# Surrogate-model predictions (not simulated directly)

Task: estimate the ML model of the study of a defect (r2SCAN, against HSE06's band edges) result for a germanium atom occupying a phosphorus lattice site in Cd2SnSiP4 [I-4, no. 82] (remark: further charges may be stable).
Answer: E_f(defect) at EF = (EV + EC)/2 for the most favorable chemical potentials 1.0 eV

Q: What does an ML model of the study of a defect (r2SCAN, against HSE06's band edges) give for interstitial Au in ZnGaAlO4 [Imma] (remark: further charges may be stable)?
A: The E_f(defect) at EF = (EV + EC)/2 for the most favorable chemical potentials is 6.0 eV.

Task: estimate the ML-r2SCAN with HSE06 band edges result for an antimony atom occupying a germanium lattice site in GeSi3 [P-4m2, no. 115] (under the most favorable growth conditions for the defect) (remark: further charges may be stable).
Answer: defect formation energy E^f for a mid-gap Fermi level 0.6 eV

Q: What does ML-r2SCAN+rVV10 with HSE06 band edges give for a strontium atom occupying a calcium lattice site in Ba2CaAl2As4 (barium calcium aluminum arsenide) [C2/m, no. 12] (under the most favorable growth conditions for the defect) (remark: further charges may be stable)?
A: The defect formation energy E^f for a mid-gap Fermi level is 0.2 eV.

Task: estimate the ML-r2SCAN with HSE06 band edges result for a barium self-interstitial in BaNb2O6 (barium niobium oxide) [C2/m, no. 12] (under the most favorable growth conditions for the defect) (remark: further charges may be stable).
Answer: defect formation energy E^f for a mid-gap Fermi level -0.1 eV

Task: estimate the ML-r2SCAN with HSE06 band edges result for aluminum on the potassium site in KAg2AlF6 (potassium silver aluminum fluoride) [R-3, no. 148] (under the most favorable growth conditions for the defect) (remark: further charges may be stable).
Answer: defect formation energy E^f for a mid-gap Fermi level 3.9 eV

Q: What does an ML model of the study of a defect (r2SCAN+rVV10, against HSE06's band edges) give for an aluminum atom occupying a carbon lattice site in GeSi4C5 [P6_3mc, no. 186] (remark: further charges may be stable)?
A: The E_f(defect) at EF = (EV + EC)/2 for the most favorable chemical potentials is 6.9 eV.

Q: What does ML-r2SCAN with HSE06 band edges give for an aluminum vacancy in ZnGaAlTe3Se [I-42d, no. 122] (under the most favorable growth conditions for the defect) (remark: further charges may be stable)?
A: The defect formation energy E^f for a mid-gap Fermi level is 1.7 eV.